formula, space group, functional, surface energy γ [J/m²]
(111) NiPd2Ti surface, P4/mmm, ML-r²SCAN, 1.85
(10-14) AgS2Sc surface, R-3m, ML-r²SCAN, 0.42